ML-r2SCAN+rVV10 predicts that cubic Laves phase PrPt₂ (111) deposited on hexagonal Hf (0001) (remark: this method failed a lab check) has a W_sep of 3.69 J/m^2.

ML-r2SCAN+rVV10 predicts that LaMgPd2 (space group I4/mmm) has a B0 of 79 GPa.

ML-r2SCAN+U and HSE06 predicts that CaMn(BO3)2 (space group R-3) has a high-frequency relative permittivity of 3.99.

ML-r2SCAN with hybrid band edges gives a 4H-SiC channel with an amorphous Sn₀.₈In₀.₂Se₁.₁ dielectric (remark: a learned potential made the glass; this method failed a lab check) a conduction-edge offset (barrier for electrons) of -0.18 eV.